- tetragonal PuGeS4 (No. 88): ML-r2SCAN+U and HSE06 static k value 17.2
- diamond(110) with an AuIn2 overlayer: ML-r²SCAN interfacial energy 4.50 J/m2
- trigonal La2O2Se (No. 164), Cl_O defect, optimal growth conditions for forming the defect: ML-r2SCAN with HSE06 band edges (remark: further charges may be stable) defect formation energy E^f for a mid-gap Fermi level 0.61 eV
- Ir(111) on BaF2(111) (fluorite structure): ML-r2SCAN+rVV10 with HSE06 band edges φBn 4.20 eV
- PdCu3 (P4/mmm), (117) surface: an ML model of the study of adsorption in HSE06 (starting from r2SCAN's structures) ΔE_ads(CO) at the HSE06 level -1.33 eV
- rhombohedral P2TeS6 (No. 146), In_S defect: ML-DD-RSH-CAM (remark: further charges may be stable) (+/0) charge transition level above the VBM 1.16 eV
- tetragonal RuRhIO6 (No. 102): ML-r2SCAN+U hole eff. mass 3.3 m₀
- Sr4NiPd3B4N4 (Pm), (201) surface: ML-r²SCAN r²SCAN ΔE_ads(Cl) -2.49 eV
- Ge0.84375Si0.15625/Ge0.375Si0.625 interface (substrate: Ge(110)): ML-HSE06 with spin–orbit coupling (remark: this method failed a lab check) ΔEv (first layer relative to the second layer) 0.27 eV
- orthorhombic Bi2Be3Cl12 (No. 38): ML-HSE estimated band gap 4.49 eV
- TiCaGa2 (Cmcm): ML-r2SCAN+rVV10 estimated band gap 0.00 eV
- monoclinic Fr2TiCl4F2 (No. 12): ML-r2SCAN+rVV10 ΔEf -2.63 eV atom⁻¹